SnNiLa2O6 (P-1); ML-r2SCAN+U; formation enthalpy: -2.79 eV atom⁻¹
amorphous Si63Ti27B10 oxide; ML-r²SCAN (remark: a learned potential made the glass); DC dielectric constant: 5.85